{"compound": "SnTa4O8(100)", "space_group": "F-43m", "method": "ML-DFT (r2SCAN)", "electron work function [eV]": 3.93}
{"compound": "HfTa(010)", "space_group": "Cmmm", "method": "ML-DFT (r2SCAN)", "r²SCAN ΔE_ads(H) [eV]": -1.06}
{"compound": "C9H7N3OS", "space_group": "P-1", "system": "(011) surface, from the bulk band edges", "method": "ML-DFT (r2SCAN)", "VBM depth below vacuum [eV]": 5.62}
{"compound": "ScTlCdGa30P30S3", "space_group": "R3", "method": "ML-DFT (r2SCAN)", "estimated energy gap [eV]": 1.20}
{"compound": "In2HfSn", "space_group": "Cmcm", "method": "ML-DFT (r2SCAN)", "formation energy [eV atom⁻¹]": -0.10}
{"compound": "interface between amorphous Sr0.8Sc0.2O1.1 and 1L-MoS2", "method": "ML-r2SCAN with hybrid band edges", "remark": "a learned potential made the glass; this method failed a lab check", "conduction band offset (Sr0.8Sc0.2O1.1 relative to MoS2) [eV]": 3.21}
{"compound": "CuPd (110)/fluorite-structured CaF2 (111) stack", "method": "ML-r2SCAN+rVV10 with HSE06 band edges", "Ec − EF at the interface [eV]": 4.21}
{"compound": "LuCl2 (2L)", "method": "ML-r2SCAN+rVV10", "remark": "this method failed a lab check", "work of separation [J m-2]": 0.200}
{"compound": "amorphous Zr0.8Dy0.2O1.9 on GaN", "method": "ML-r2SCAN with hybrid band edges", "remark": "a learned potential made the glass; this method failed a lab check; 4f levels left out", "conduction band offset (Zr0.8Dy0.2O1.9 relative to GaN) [eV]": 1.37}
{"compound": "YBi3O4Cl4", "space_group": "Pmm2", "method": "ML-HSE06, on the structure from r2SCAN", "high-frequency dielectric constant (HSE06)": 4.82}
{"compound": "BaSi on InGaAs2 (001)", "method": "ML-DFT (r2SCAN)", "interfacial energy σ [J m-2]": -0.83}
{"compound": "TiAl9Co29(110)", "space_group": "F-43m", "method": "ML-DFT (r2SCAN)", "electron work function [eV]": 4.64}